At the ML-r²SCAN+rVV10 with HSE06 band edges level, I-42m Cu2HgSiTe4(001) on P-421m BaTe3(001) shows a band offset VBM(Cu$_{2}$HgSiTe$_{4}$) − VBM(BaTe$_{3}$) of 1.15 eV.

At the ML-r²SCAN+rVV10 with HSE06 band edges level, FeGaAs$_{2}$ (100) (P$\bar{4}$m2) [zincblende (110)] grown on cubic C (111) shows a band offset VBM(FeGaAs$_{2}$) − VBM(C) of 0.51 eV.

At the ML-r²SCAN+rVV10 with HSE06 band edges level, BaHBr (001) grown on PtF$_{4}$ (010) shows a band offset VBM(BaHBr) − VBM(PtF$_{4}$) of 1.69 eV.

At the ML-r²SCAN+rVV10 with HSE06 band edges level, SnO$_{2}$ (100) grown on Rb$_{2}$SnCl$_{6}$ (111) shows a band offset VBM(SnO$_{2}$) − VBM(Rb$_{2}$SnCl$_{6}$) of -0.63 eV.

At the ML-r²SCAN+rVV10 with HSE06 band edges level, Cu$_{3}$NbS$_{4}$ (100) grown on InP (110) shows a band offset VBM(Cu$_{3}$NbS$_{4}$) − VBM(InP) of -0.41 eV.

At the ML-r²SCAN+rVV10 with HSE06 band edges level, F-43m ZnSe(110) on F-43m GaSb(110) shows a band offset VBM(ZnSe) − VBM(GaSb) of -1.46 eV.

At the ML-r²SCAN+rVV10 with HSE06 band edges level, Sb$_{2}$Te$_{3}$ (0001) grown on LiB$_{3}$O$_{5}$ (100) shows a band offset VBM(Sb$_{2}$Te$_{3}$) − VBM(LiB$_{3}$O$_{5}$) of 4.68 eV.

At the ML-r²SCAN+rVV10 with HSE06 band edges level, NiWO$_{4}$ (120) grown on MgTe (10$\bar{1}$0) shows a band offset VBM(NiWO$_{4}$) − VBM(MgTe) of -2.32 eV.

At the ML-r²SCAN+rVV10 with HSE06 band edges level, RbF (100) grown on Ga$_{2}$Se$_{3}$ (010) shows a band offset VBM(RbF) − VBM(Ga$_{2}$Se$_{3}$) of -3.28 eV.

According to ML-r²SCAN+rVV10 with HSE06 band edges, ferroelectric orthorhombic HfO$_{2}$ (100) grown on Mg$_{2}$SiO$_{4}$ (010) has a band offset VBM(HfO$_{2}$) − VBM(Mg$_{2}$SiO$_{4}$) of 0.20 eV.

At the ML-r²SCAN+rVV10 with HSE06 band edges level, rhombohedral Al$_{2}$O$_{3}$ (01$\bar{1}$2) grown on Cu$_{2}$ZnSnS$_{4}$ (100) shows a band offset VBM(Al$_{2}$O$_{3}$) − VBM(Cu$_{2}$ZnSnS$_{4}$) of -2.90 eV.

According to ML-r²SCAN+rVV10 with HSE06 band edges, CuBS$_{2}$ (110) grown on BaS (100) has a band offset VBM(CuBS$_{2}$) − VBM(BaS) of -0.32 eV.

According to ML-r²SCAN+rVV10 with HSE06 band edges, rhombohedral BaTiO$_{3}$ (11$\bar{2}$0) grown on ThO$_{2}$ (110), coincidence cell 3 has a band offset VBM(BaTiO$_{3}$) − VBM(ThO$_{2}$) of -0.10 eV.

At the ML-r²SCAN+rVV10 with HSE06 band edges level, hexagonal CdS (10$\bar{1}$0) grown on MoSe$_{2}$ (0001) shows a band offset VBM(CdS) − VBM(MoSe$_{2}$) of -0.95 eV.

According to ML-r²SCAN+rVV10 with HSE06 band edges, ZnSnF$_{6}$ (01$\bar{1}$2) grown on hexagonal MoTe$_{2}$ (0001) has a band offset VBM(ZnSnF$_{6}$) − VBM(MoTe$_{2}$) of -5.90 eV.

According to ML-r²SCAN+rVV10 with HSE06 band edges, CdTe (110) grown on MgF$_{2}$ (100) has a band offset VBM(CdTe) − VBM(MgF$_{2}$) of 5.75 eV.

At the ML-r²SCAN+rVV10 with HSE06 band edges level, cubic GeTe (100) grown on La$_{4}$Ti$_{3}$O$_{12}$ (10$\bar{1}$4) shows a band offset VBM(GeTe) − VBM(La$_{4}$Ti$_{3}$O$_{12}$) of 3.44 eV.

At the ML-r²SCAN+rVV10 with HSE06 band edges level, Fm-3m CaF2(110) on R-3m GeSb2Te4(0001) shows a band offset VBM(CaF$_{2}$) − VBM(GeSb$_{2}$Te$_{4}$) of -4.35 eV.

At the ML-r²SCAN+rVV10 with HSE06 band edges level, NaI (100) grown on BP (111)B shows a band offset VBM(NaI) − VBM(BP) of -0.84 eV.

At the ML-r²SCAN+rVV10 with HSE06 band edges level, P2/c GdTaO4(001) on I-42d CuInS2(101) (remark: 4f levels left out) shows a band offset VBM(GdTaO$_{4}$) − VBM(CuInS$_{2}$) of -3.02 eV.

According to ML-r²SCAN+rVV10 with HSE06 band edges, MgWO$_{4}$ (010) grown on CeO$_{2}$ (111) has a band offset VBM(MgWO$_{4}$) − VBM(CeO$_{2}$) of -0.39 eV.

At the ML-r²SCAN+rVV10 with HSE06 band edges level, tetragonal GeO$_{2}$ (110) grown on ScAl$_{3}$N$_{4}$ (010) [wurtzite (11-20)] shows a band offset VBM(GeO$_{2}$) − VBM(ScAl$_{3}$N$_{4}$) of -1.38 eV.

At the ML-r²SCAN+rVV10 with HSE06 band edges level, LiCl (100) grown on IrF$_{3}$ (10$\bar{1}$4) shows a band offset VBM(LiCl) − VBM(IrF$_{3}$) of -1.89 eV.

At the ML-r²SCAN+rVV10 with HSE06 band edges level, InGaP$_{2}$ (112) [zincblende (110)] grown on trigonal GeO$_{2}$ (10$\bar{1}$0) shows a band offset VBM(InGaP$_{2}$) − VBM(GeO$_{2}$) of 3.03 eV.

According to ML-r²SCAN+rVV10 with HSE06 band edges, InN (10$\bar{1}$0) grown on rhombohedral Al$_{2}$O$_{3}$ (01$\bar{1}$2) has a band offset VBM(InN) − VBM(Al$_{2}$O$_{3}$) of 2.42 eV.

According to ML-r²SCAN+rVV10 with HSE06 band edges, I41/a BaMoO4(001) on Pa-3 PtP2(110) has a band offset VBM(BaMoO$_{4}$) − VBM(PtP$_{2}$) of -3.42 eV.

At the ML-r²SCAN+rVV10 with HSE06 band edges level, RbAlF$_{4}$ (100) grown on hexagonal MoTe$_{2}$ (0001) shows a band offset VBM(RbAlF$_{4}$) − VBM(MoTe$_{2}$) of -4.62 eV.

According to ML-r²SCAN+rVV10 with HSE06 band edges, SrMg$_{2}$Sb$_{2}$ (0001) grown on Sm$_{2}$O$_{2}$Se (01$\bar{1}$1) (remark: 4f levels left out) has a band offset VBM(SrMg$_{2}$Sb$_{2}$) − VBM(Sm$_{2}$O$_{2}$Se) of 1.58 eV.

According to ML-r²SCAN+rVV10 with HSE06 band edges, BaTiSi$_{3}$O$_{9}$ (0001) grown on B$_{6}$O (0001) has a band offset VBM(BaTiSi$_{3}$O$_{9}$) − VBM(B$_{6}$O) of -1.25 eV.

At the ML-r²SCAN+rVV10 with HSE06 band edges level, BaSb$_{2}$O$_{6}$ (10$\bar{1}$2) grown on Ge (100) shows a band offset VBM(BaSb$_{2}$O$_{6}$) − VBM(Ge) of -4.26 eV.

According to ML-r²SCAN+rVV10 with HSE06 band edges, RbI (100) grown on ZnSe (110) has a band offset VBM(RbI) − VBM(ZnSe) of -0.54 eV.

At the ML-r²SCAN+rVV10 with HSE06 band edges level, Im-3 IrP3(110) on Pnma Sb2Se3(100) shows a band offset VBM(IrP$_{3}$) − VBM(Sb$_{2}$Se$_{3}$) of 1.21 eV.